Machine-learning estimates, not calculations

## β-gallium oxide, pair made of Ag substituting for Ga and interstitial vanadium
ML-HSE06 hybrid DFT results
remark: shallow levels aren't counted
(3+/2+) CTL above the VBM: 0.33 eV

## c-boron arsenide, Ca_B-Sb_B associate
estimated HSE06 hybrid DFT results
remark: shallow levels aren't counted
(0/-) CTL above the VBM: 1.71 eV